TlF(100) on top of ErAuSn(110) | ML-r2SCAN+rVV10 with HSE06 band edges (remark: 4f levels left out) | ΔE_v (film relative to the substrate) -3.16 eV
RuS₂(100) on top of LiRhO₂(0001) | ML-r2SCAN+rVV10 with HSE06 band edges | ΔE_v (film relative to the substrate) -0.60 eV
Fm-3m KF(100) on Fm-3m SrS(100) | ML-r2SCAN+rVV10 with HSE06 band edges | ΔE_v (film relative to the substrate) -4.36 eV
rhombohedral BaTiO₃(112̄0) on top of Rb₂SnCl₆(111) | ML-r2SCAN+rVV10 with HSE06 band edges | ΔE_v (film relative to the substrate) 1.55 eV
RbSmO₂(101̄4) on top of cubic ZrO₂(110) | ML-r2SCAN+rVV10 with HSE06 band edges (remark: 4f levels left out) | ΔE_v (film relative to the substrate) -0.40 eV
GaPO₄(101̄2) on top of Ge(100), lattice match 2 | ML-r2SCAN+rVV10 with HSE06 band edges | ΔE_v (film relative to the substrate) -4.32 eV
Pnma Ca2Si(001) on C2/m Al2O3(100) | ML-r2SCAN+rVV10 with HSE06 band edges | ΔE_v (film relative to the substrate) 5.09 eV
Ba₂ZrO₄(001) on top of orthorhombic BiVO₄(010) | ML-r2SCAN+rVV10 with HSE06 band edges | ΔE_v (film relative to the substrate) 1.00 eV
BaO₂H₂(101̄) on top of Ca₅P₃O₁₂F(112̄0) | ML-r2SCAN+rVV10 with HSE06 band edges | ΔE_v (film relative to the substrate) 0.62 eV
PdF₄(010) on top of hexagonal MoTe₂(0001), lattice match 2 | ML-r2SCAN+rVV10 with HSE06 band edges | ΔE_v (film relative to the substrate) -1.83 eV
CaS(100) on top of CuGaS₂(101) | ML-r2SCAN+rVV10 with HSE06 band edges | ΔE_v (film relative to the substrate) -0.69 eV
K₂Te(111) on top of Ge(100) | ML-r2SCAN+rVV10 with HSE06 band edges | ΔE_v (film relative to the substrate) -1.78 eV
Ca₂GeO₄(010) on top of monoclinic HfZrO₄(102̄) [ferroelectric hafnia (210)] | ML-r2SCAN+rVV10 with HSE06 band edges | ΔE_v (film relative to the substrate) -0.12 eV
PtS₂(0001) on top of XeF₄(102̄) | ML-r2SCAN+rVV10 with HSE06 band edges | ΔE_v (film relative to the substrate) 3.76 eV
PbS(100) on top of GeSe(100) | ML-r2SCAN+rVV10 with HSE06 band edges | ΔE_v (film relative to the substrate) 0.30 eV
CaMoO₄(001) on top of GaSb(100) | ML-r2SCAN+rVV10 with HSE06 band edges | ΔE_v (film relative to the substrate) -4.69 eV